Values estimated by a neural network for known or invented materials (not simulated directly).

Calculations on a Cl-for-O substitution (ClO) in rhombohedral MoLa6O12 in R-3 with ML-DFT-HSE06 (remark: further charges may be stable) yield a (+1/0) thermodynamic transition level above the valence band edge of 2.83 eV.